Estimates, from a fitted model

For each compound: ML-estimated static dielectric constant; ML-estimated volume per atom [Å³ per atom]; ML-estimated linear thermal expansion coefficient [10⁻⁶/K]
Rb3CaO3, 9.8 22 23.1
BiTe2H2CS6, 17.5 22 21.6
aluminum gallium oxide Al0.13Ga1.87O3, 11.1 10.4 6.6
BaGeTeO6, 9.3 14.5 8.2
CCrP2O7, 5.7 13.4 11.3
Cs2Li2Si0.96C0.04O4, 8.7 16.0 22.4
Sr2CoSb2S8, 14.2 24 15.0
BiCoO(SbO4) [P-1], 17.3 12.9 10.0
gallium monoxide, 7.8 14.7 7.7
H2ITb, 11.7 18.5 18.7
rubidium tantalum selenide RbTaSe3, 24.3 28 24.5
Ba2EuTaO6, 36.1 15.4 7.8
Li2TeCl6, 10.7 24 35.5
La2Se2O9, 12.1 14.0 11.5
BaSr0.97Fe0.03Mo2O8, 9.9 15.4 11.8
Hg2CrSbO6 [P21/c, monoclinic], 21.2 12.2 8.9
strontium tantalum niobium oxide Sr5Ta2.92Nb1.08O15 [P-3m1, trigonal], 34.3 13.4 10.2
K1.99Ag0.01TiSi3H2O10, 7.5 12.9 12.0
LiSiNdO4, 12.4 11.4 11.6
europium iron oxide Eu2FeO4, 17.3 13.5 9.7
Hg2BiSbSe6 [R3], 49.1 27 16.7
Ca2AlBrN2 [R-3m, rhombohedral], 11.2 17.4 11.5
strontium copper vanadium oxide SrCu2V2O8, 9.7 13.0 8.9
LuSbO4, 13.9 12.2 7.1
Sr3P3IO10 [Pca21, orthorhombic], 7.9 15.6 15.7
scandium calcium nickel oxide Sc0.69Ca0.31NiO3 [Pnma, orthorhombic], 21.9 9.8 10.4
I2O7, 7.6 14.4 28.8
Li6W5Se3O27 [C2/c, monoclinic], 10.8 11.9 17.5
thulium scandium sulfide TmSc3S6 [Pnma, orthorhombic], 20.1 21 11.6
SrHf0.61Ti0.39O3, 54 12.9 8.3
KPrS6Si2, 11.4 24 17.0
LiSeH, 5.9 17.9 24.0